Estimates from a network trained on simulations (not first-principles results)

Within ML-DFT-r2SCAN, YTaAlOx glass (Y:Ta:Al = 52:44:4) (remark: a learned potential made the glass) is found to have a static dielectric constant of 19.